A fitted model's guesses for possibly hypothetical materials.

[ML-DFT (r2SCAN)] Mg5In4Rh in #123: mean imaginary part of the interband dielectric function from 800 to 2500 nm = 46.6
[ML-r²SCAN+rVV10 with HSE06 band edges] barium orthostannate (001) [I4/mmm]/tin tungstate (010) [Pnna] heterojunction: conduction band lineup (Ba2SnO4 measured from SnWO4) = 1.77 eV
[ML-DFT (r2SCAN)] Cu4ZnGe3 in #166: cohesive energy Ec = 3.45 eV/atom
[ML-DFT (r2SCAN)] FeCu3Sn4 in #123: ρλ along the most favorable axis = 11.1 ×10⁻¹⁶ Ω m²